Approximate values: calculated results with some random noise added.

Question: For Si on Sc's site next to Si on Sc's site in cubic Sc2O3 (Ia-3), what is the (2−/0) CTL below the CBM in approximate DFT-HSE06? Answer: about 0.9 eV.
The value we adopt for the approximate DFT-HSE06 (2−/0) CTL below the CBM of a Ge-on-Zr substitution (GeZr) in m-zirconium oxide is 0.9 eV.
Question: For the S-S pair (SN–SN) in wurtzite aluminum nitride (remark: at or just beyond a band edge in HSE06), what is the (2−/−) CTL below the CBM in approximate DFT-HSE06? Answer: about -0.55 eV.
System: the H-F pair (Hᵢ–F_O) in rutile germanium oxide (No. 136) (remark: at or just beyond a band edge in HSE06); functional: approximate PBE0; (0/2+) CTL below the CBM: about 0.08 eV.
The entry for the vacancy-B pair (VGa–BGa) in wurtzite gallium(III) nitride (remark: B_Ga–v_Ga(+2) can rearrange into a lower defect; the host may rearrange around B_Ga–v_Ga(+2); B_Ga–v_Ga can rearrange into a lower defect) records the approximate DFT-HSE06 (+/2+) CTL below the CBM as 2.79 eV.
Approximate DFT-HSE06 puts the (2−/−) CTL below the CBM for the Si-Al pair (SiHf–AlZr) in HZO (HfZrO₄) (No. 7, an ordered alloy) (remark: some electrons of Al_Zr–Si_Hf(-2) may be the host's own) at about 0.16 eV.
For reference, the approximate DFT-HSE06 (0/2+) CTL below the CBM for the B-B pair (BBe–BBe) in wurtzite beryllia (No. 186) is 3.4 eV.
Checked the approximate DFT-HSE06 (−/+) CTL below the CBM for F on O's site next to Sr on Hf's site in monoclinic HfO2 (P21/c) (remark: the host may rearrange around F_O–Sr_Hf(+1)) and got 5.1 eV.
With the approximate DFT-HSE06 functional, the (0/+) CTL below the CBM for N on O's site next to a vacancy of O in HfZrO4 (Pc, an ordered alloy) (remark: a level of N_O–v_O may be missing) works out to about 1.58 eV.
We report the approximate DFT-HSE06 (0/+) CTL below the CBM for the Si-Al pair (SiHf–AlHf) in hafnium dioxide (HfO₂) (No. 29) (remark: the host may rearrange around Al_Hf–Si_Hf(+1)) as 5.32 eV.
Entry for the S-S pair (SN–SN) in 2H-aluminum nitride (remark: at or just beyond a band edge in HSE06): approximate DFT-HSE06 (2−/−) CTL below the CBM = -0.62 eV.
The approximate DFT-HSE06 result for the (0/+) CTL below the CBM of the vacancy-Cl pair (VW–ClSe) in 2H-tungsten diselenide (No. 194) (remark: at or just beyond a band edge in HSE06) is 1.8 eV.
Our approximate DFT-HSE06 estimate of the (−/+) CTL below the CBM for the Nb-Mg pair (NbTi–MgTi) in antiferrodistortive strontium titanium oxide (remark: sensitive to the host's soft mode; the perfect host can distort, which the reference lacks; the host may rearrange around Mg_Ti–Nb_Ti(+1)) is 2.5 eV.
In this work, the (0/+) CTL below the CBM for C on Si's site next to C on Si's site in 3C-SiC (F-43m) at the approximate DFT-HSE06 level is 2.04 eV.
In approximate DFT-HSE06, the (+/2+) CTL below the CBM associated with N on O's site next to a vacancy of O in alpha-quartz GeO2 (P3121) (remark: N_O–v_O(+2) has rearranged away from the named sites; a lower state of N_O–v_O(+2) may be missing; N_O–v_O(+1) has rearranged away from the named sites) is 3.92 eV.
Question: For the Si-La pair (SiZr–LaZr) in monoclinic zirconium oxide (No. 14) (remark: the host may rearrange around La_Zr–Si_Zr(+1); the host may rearrange around La_Zr–Si_Zr(+2)), what is the (+/2+) CTL below the CBM in approximate DFT-HSE06? Answer: 5.3 eV.
In approximate DFT-HSE06, the (−/0) CTL below the CBM associated with N on O's site next to Ta on Hf's site in HfO2 (Pca21) is about 0.53 eV.
